Surrogate-model predictions

Task: estimate the surrogate HSE06 hybrid DFT result for an O$_\text{i}$-As$_\text{Hf}$ pair in m-HfO$_2$.
Answer: binding energy (positive if they attract) (As_Hf(-1) + O_i(-2) → As_Hf–O_i(-3)) 0.22 eV

Task: estimate the surrogate HSE06 hybrid DFT result for a F$_\text{i}$-Mg$_\text{Si}$ pair in 4H-SiC.
Answer: binding energy (positive if they attract) (Mg_Si(0) + F_i(+1) → Mg_Si–F_i(+1)) 1.86 eV